Predictions of a model fitted to DFT for materials that may not exist.

We ran ML-r²SCAN+rVV10 on amorphous Se$_{63}$Si$_{19}$Te$_{18}$ (remark: a learned potential made the glass) and found that its average CN is 2.4.
We ran ML-r2SCAN on amorphous Ta$_{62}$P$_{20}$Ge$_{18}$ (remark: a learned potential made the glass) and found that its average CN is 11.2.
We ran ML-r²SCAN+rVV10 on amorphous Ni$_{54}$H$_{27}$N$_{10}$B$_{9}$ (density 2.918 g/cm³) (remark: a learned potential made the glass; the potential biases the coordination) and found that its average CN is 6.8.
When amorphous Si$_{0.67}$B$_{0.21}$H$_{0.12}$ (density 2.272 g/cm³) is calculated with ML-r²SCAN+rVV10 (remark: a learned potential made the glass; the potential biases the coordination), the average CN is 4.3.
We ran ML-r²SCAN+rVV10 on amorphous N42Al58 at 2.413 g/cm³ (remark: a learned potential made the glass; the potential biases the coordination) and found that its average CN is 4.1.
When amorphous Se$_{85}$Zr$_{11}$Sn$_{4}$ is calculated with ML-r²SCAN+rVV10 (remark: a learned potential made the glass), the average CN is 2.7.
When amorphous Ca$_{57}$Ti$_{39}$B$_{4}$ is calculated with ML-r2SCAN (remark: a learned potential made the glass), the average CN is 12.1.
When amorphous Si18Ag29Te53 is calculated with ML-r²SCAN+rVV10 (remark: a learned potential made the glass), the average CN is 4.1.
When amorphous Te$_{55}$B$_{45}$ (density 2.179 g/cm³) is calculated with ML-r²SCAN+rVV10 (remark: a learned potential made the glass; the potential biases the coordination), the average CN is 3.7.
We ran ML-r²SCAN+rVV10 on amorphous B$_{51}$H$_{26}$Ti$_{23}$ (density 2.355 g/cm³) (remark: a learned potential made the glass; the potential biases the coordination) and found that its average CN is 6.5.
When amorphous Ge39As22Sb7Te32 is calculated with ML-r²SCAN+rVV10 (remark: a learned potential made the glass), the average CN is 3.1.
We ran ML-r²SCAN+rVV10 on amorphous Se$_{73}$Ge$_{17}$Si$_{10}$ (remark: a learned potential made the glass) and found that its average CN is 2.5.
When amorphous Sb35S35Ge30 is calculated with ML-r²SCAN+rVV10 (remark: a learned potential made the glass), the average CN is 3.0.
When amorphous Al$_{56}$Hf$_{18}$Zr$_{14}$P$_{12}$ is calculated with ML-r2SCAN (remark: a learned potential made the glass), the average CN is 11.2.
We ran ML-r2SCAN on amorphous Fe$_{56}$Co$_{23}$Ge$_{11}$B$_{10}$ (remark: a learned potential made the glass) and found that its average CN is 12.2.
When amorphous As$_{44}$Se$_{37}$Sb$_{19}$ is calculated with ML-r²SCAN+rVV10 (remark: a learned potential made the glass), the average CN is 2.7.